Machine-learning estimates (not calculations):

Q: What does ML-r2SCAN meta-GGA give for AuLu on top of a-Al2O3 (remark: a learned potential made the glass; this method failed a lab check)?
A: The gate electrode EWF is 3.51 eV.

Q: What does ML-r2SCAN+rVV10 with HSE06 band edges give for monolayer WS2 on Cu(100) (remark: this method failed a lab check)?
A: The n-type barrier height is 0.64 eV.

Q: What does ML-r2SCAN+rVV10 with HSE06 band edges give for Ru(0001) on SiC(10−10) (4H structure)?
A: The n-type barrier height is 1.75 eV.

Task: estimate the ML-r2SCAN+rVV10 result for Ba1 Hg1 Te5 Zn3(110) (space group P2_13, cubic).
Answer: surface formation energy 0.41 J/m^2

Task: estimate the ML-r2SCAN+rVV10 with HSE06 band edges result for Y2Si2O7(111) with a Pt(111) overlayer.
Answer: n-type barrier height 3.35 eV

Q: What does ML-r2SCAN+rVV10 with HSE06 band edges give for C2/c Pd5B2(100) on Cmce Bi2TeO6(010) (remark: this method failed a lab check)?
A: The n-type barrier height is 0.40 eV.

Task: estimate the ML-HSE06 hybrid DFT result for silicon at the chlorine position (Si(Cl)) in Cl2 I2 Ta1 (space group Immm, orthorhombic) (remark: further charges may be stable).
Answer: (-/0) defect level above the top of the valence band 1.39 eV

Q: What does ML-HSE06 + SOC give for Ge/AlP on GaAs0.5P0.5(001) (remark: this method failed a lab check)?
A: The conduction band offset Ec(AlP) − Ec(Ge) is -0.49 eV.

Q: What does ML-r2SCAN+rVV10 give for double-layer AgInP2Se6 (remark: this method failed a lab check)?
A: The work of separation is 0.266 J/m^2.

Task: estimate the ML-r2SCAN meta-GGA result for Cl3 Nd5 O12 Se2 Si1 (space group Cmce, orthorhombic).
Answer: hole effective mass 4.5 m_e

Task: estimate the ML-r2SCAN meta-GGA result for the a-SiO2/a-HfO2 interface with Ti–Ra oxide interlayer (cation ratio 75:25) (remark: a learned potential made the glass; this method failed a lab check; the HfO2 is largely crystalline).
Answer: ΔVth -0.479 V

Task: estimate the ML-r2SCAN+rVV10 with HSE06 band edges result for NbPd3(112) [I4/mmm] on a GeO2(100) [P4_2/mnm] substrate (remark: this method failed a lab check).
Answer: n-type barrier height 0.27 eV